# Approximate values from a learned model for real and hypothetical materials

C12H18S6 in No. 148 | ML-r2SCAN+rVV10 | electron band mass: 2.9 m₀
VNpSr2O6 in No. 14 | ML-r2SCAN+U | electron band mass: 4.4 m₀